1. Rh (111) in contact with NbC (001) (rock salt type): ML-r²SCAN+rVV10 (remark: this method failed a lab check) Young's contact angle 67 degrees